Estimates for ideal, clean interfaces

When P63/mmc Ti2GaN(0001) on P63/mmc TaS2(0001) is calculated with ML-r2SCAN+rVV10, the work of separation W_sep is 3.38 J m⁻². We ran ML-r2SCAN+rVV10 on I4/mmm Sr4P2O(001) on Fm-3m SrF2(111) and found that its work of separation W_sep is 0.51 J m⁻². When the C-terminated WC(0001)–Zr(0001) interface is calculated with ML-r2SCAN+rVV10 (remark: this method has passed no lab check, and failed one on pairs that react), the work of separation W_sep is 7.74 J m⁻². When Fm-3m ZrN(100) on P212121 KAs(001) is calculated with ML-r2SCAN+rVV10 (remark: this method failed a lab check: work of separation), the work of separation W_sep is 0.49 J m⁻².